Estimates, from a fitted model

Table. ML-estimated bandgap [eV].
Nd2AlRuO6 0.98
BaCu2Hf0.08Si0.92Se4 (P3221, No. 154) 2.48
Hg0.04Cd0.96Se 1.54
AgH3O6Se2 (P21/c, No. 14) 4.00
SiRh4S8 1.25
Cd12Ge17(B4S29)2 3.02
O12SeSi3Sn3 3.87
Cs2AgFeBr1.3I4.7 1.72
AgSb0.72Bi0.28Te2 0.26
Zn2.85Cd0.15As2 0.94
Na0.91Ge1.9Ga0.1Zn0.09N3 3.28
Ag2CaSe4Si 1.67
BaGeK2Te4 1.54
Cs4TiO4 3.81
ClHg3PS4 2.64
Ce3CuGeTe7 0.92
Ru0.1Os0.9P2 1.06
Al2B2O7Zn 7.03
Mn2CrAgBi6Se13 0.60
CsDyZnSe0.6S2.4 3.00
Pb4Ag0.03Na0.97Ge3O10Br 3.51
Zn0.72Fe0.28S 2.41
O10Se2Si3 5.76
BaCd3Se4 2.08